Approximate values: calculated results with some random noise added.

If you need the complex binding energy (neutral defects, isolated defects minus complex) for the Ga–Sr complex (GaZr–SrZr) in monoclinic zirconium(IV) oxide (P2_1/c) (remark: the host may rearrange around Ga_Zr–Sr_Zr(0); the host may rearrange around Sr_Zr(0)), approximate HSE06 hybrid DFT gives about 1.6 eV.
The approximate HSE06 hybrid DFT value of the complex binding energy (neutral defects, isolated defects minus complex) for the As–Cd complex (AsN–CdGa) in wurtzite gallium mononitride (P6_3mc) (remark: As_N–Cd_Ga can rearrange into a lower defect) is 1.16 eV.
The value we adopt for the approximate HSE06 hybrid DFT complex binding energy (neutral defects, isolated defects minus complex) of the Cu–Sn complex (CuGa–SnGa) in zincblende gallium monoarsenide (F-43m) is 1.96 eV.
The complex binding energy (neutral defects, isolated defects minus complex) obtained with approximate HSE06 hybrid DFT for the F–H complex (F_O–H_i) in wurtzite beryllium monoxide (P6_3mc) is about 5.32 eV.
In approximate HSE06 hybrid DFT, the complex binding energy (neutral defects, isolated defects minus complex) associated with the Ag–Mg complex (AgZn–MgZn) in wurtzite zinc monoxide (P6_3mc) is 0.34 eV.
In this work, the complex binding energy (neutral defects, isolated defects minus complex) for Si on Ge's site next to interstitial O in diamond-cubic Ge (Fd-3m) at the approximate HSE06 hybrid DFT level is about 0.7 eV.
Result for N on O's site next to Zr on Ga's site in beta-Ga2O3 (C2/m), approximate HSE06 hybrid DFT level, complex binding energy (neutral defects, isolated defects minus complex): about 2.1 eV.
The complex binding energy (neutral defects, isolated defects minus complex) that approximate HSE06 hybrid DFT assigns to the Al–Te complex (AlSi–TeSi) in diamond cubic elemental silicon is 2.02 eV.
At the approximate HSE06 hybrid DFT level, the complex binding energy (neutral defects, isolated defects minus complex) for the F–vacancy complex (FTe–VCd) in cubic cadmium(II) telluride is about 2.1 eV.
This section concerns a magnesium–oxygen divacancy (VMg–VO) in periclase (magnesium monoxide), whose complex binding energy (neutral defects, isolated defects minus complex) in approximate HSE06 hybrid DFT is about 6.4 eV.
Estimated complex binding energy (neutral defects, isolated defects minus complex) for Cu on Zn's site next to Sn on Zn's site in wurtzite ZnO (P63mc) (approximate HSE06 hybrid DFT): 0.62 eV.
